Approximate values from a learned model for materials that may not exist.

[ML-DFT-r2SCAN] tetragonal MgMoCu2 in P4/mmm: unscreened plasma energy of free electrons = 5.9 eV
[ML-DFT-r2SCAN] tetragonal Zn6Ni2Al in P42/mnm: unscreened plasma energy of free electrons = 5.7 eV
[ML-DFT-r2SCAN] orthorhombic SrAg2GaRh in Imm2: unscreened plasma energy of free electrons = 4.6 eV
[ML-DFT-r2SCAN] monoclinic SrZn2Al3 in P2/m: unscreened plasma energy of free electrons = 5.3 eV